cubic GaTi7Ir8 (Fm-3m), neutral Ir vacancy; ML-r²SCAN; change in total cell magnetization due to one vacancy -0.212 μ_B
rhombohedral Ho3Cd8 (R-3m), neutral Cd vacancy; ML-r²SCAN (remark: 4f moments left out); change in total cell magnetization due to one vacancy 0.000 μ_B
rhombohedral LaTaS3 (R-3), neutral S vacancy; ML-r2SCAN+rVV10; change in total cell magnetization due to one vacancy 0.004 μ_B
pyrochlore Er2Mn2O7, neutral O vacancy; ML-r²SCAN (remark: 4f moments left out); change in total cell magnetization due to one vacancy 2.043 μ_B
La3ZnNiSn4Rh2 (R-3m), neutral Sn vacancy; ML-r²SCAN; change in total cell magnetization due to one vacancy 0.001 μ_B
orthorhombic CaMnAlO4 (Imma), neutral O vacancy; ML-r²SCAN; change in total cell magnetization due to one vacancy 0.355 μ_B
orthorhombic Fe5Ge2B2 (Cmce), neutral Ge vacancy; ML-r²SCAN; change in total cell magnetization due to one vacancy 1.482 μ_B
hexagonal B3AlSe4 (P63mc), neutral Se vacancy; ML-r2SCAN+D4; change in total cell magnetization due to one vacancy -0.002 μ_B
Zn4SbS3 (I4/mmm), neutral Zn vacancy; ML-r2SCAN+rVV10; change in total cell magnetization due to one vacancy -0.001 μ_B
tetragonal Ca4GeO2 (I-42d), neutral O vacancy; ML-r2SCAN+rVV10; change in total cell magnetization due to one vacancy 0.006 μ_B
Cu2CdSrSSe3 (Cm), neutral Cu vacancy; ML-r²SCAN; change in total cell magnetization due to one vacancy 0.003 μ_B
tetragonal Ba2TiGe2O8 (P4bm), neutral O vacancy; ML-r²SCAN; change in total cell magnetization due to one vacancy -0.003 μ_B